Bi2LaRh in I4/mmm, #139 was studied in ML-DFT-r2SCAN, where its net magnetic moment μ equals 0.000 μB/atom.
O8PtSr2V2 in P1, #1 was studied in ML-DFT-HSE06, where its electronic part of the polarisability (αel) equals 23.1 Å³ per formula unit.
Within ML-DFT-r2SCAN, the (001) surface of CaMgO6Ti2 in P42mc, #105 is found to have a half the trace of the surface stress tensor (tensile positive) of 1.03 N/m.
Within ML-r²SCAN+rVV10 shifted to the HSE06 gap, Ca10H10I2N6O2Zn in P21/m is found to have an energy at which direct absorption first reaches 10 per micrometre of 4.58 eV.